This document contains no calculations or measurements, only machine-learned estimates of what each named method would give. Some random noise has been added.

The short answer is that the surrogate r²SCAN minimum segregation energy (interface minus semiconductor interior, at the most favourable site) for an extra sodium atom between lattice sites at an interface site in the a-Dy₀.₆Hf₀.₄O₁.₇/SiGe₃(001) stack (remark: an idealized interface; a learned potential made the glass) is -3.54 eV.
The interface segregation energy (lowest-energy interface site minus semiconductor bulk site) that surrogate r²SCAN assigns to the CaGe/silicon(100) interface with one copper atom in an interstitial position (remark: an idealized interface) is about -0.98 eV.
For the Li_i defect at the silicon(110) face beneath a layer of Mo₃Ge (remark: an idealized interface), surrogate r²SCAN gives the segregation energy per atom (most stable interface position minus a position inside the semiconductor) as -0.6 eV.
When the a-Si₀.₇Ge₀.₃O₂/silicon(100) interface with one antimony atom in place of a host Si atom (remark: an idealized interface; a learned potential made the glass) is treated with surrogate r²SCAN, the segregation energy per dopant atom is about -1.3 eV.
System: substitutional boron on the Ge site at the plane of contact between bismuth and germanium(111) (remark: an idealized interface); functional: surrogate r²SCAN; energy of segregation (dopant at the optimal interface site minus dopant in the semiconductor): about 0.3 eV.
In surrogate r²SCAN, the bulk-to-interface segregation energy associated with one niobium atom in an interstitial position at the a-Ga₀.₉Al₀.₁O₁.₅/silicon(100) interface (remark: an idealized interface; a learned potential made the glass) is 0.1 eV.
According to surrogate r²SCAN, the best-site segregation energy (interface minus semiconductor interior) for a single selenium atom replacing Si at the silicon(100) face beneath a layer of a-In₀.₉P₀.₁O₁.₆ (remark: an idealized interface; a learned potential made the glass) equals -1.1 eV.
With exchange and correlation described by surrogate r²SCAN, the segregation energy (negative when the best interface site is more stable than a site inside the semiconductor) for interstitial hafnium at the junction of a-Ho₀.₇Si₀.₃O₁.₄₁N₀.₁₆ and germanium(100) (remark: an idealized interface; a learned potential made the glass) is -8.0 eV.
Estimated segregation energy (negative when the best interface site is more stable than a site inside the semiconductor) for a single sodium interstitial at the buried interface of Pt₃In-covered silicon(100) (remark: an idealized interface) (surrogate r²SCAN): about -1.9 eV.
The entry for the Au₃Zn/silicon(111) interface with one selenium atom in place of a host Si atom (remark: an idealized interface) records the surrogate r²SCAN interface segregation energy (referenced to the dopant inside the semiconductor, negative if the best interface site attracts it) as about -1.4 eV.
Estimated energy of segregation (dopant at the optimal interface site minus dopant in the semiconductor) for boron substituting for Si located at the SiGe(100)/pentavanadium trisilicide (relaxed from COD 1539602) boundary (remark: an idealized interface) (surrogate r²SCAN): -2.2 eV.
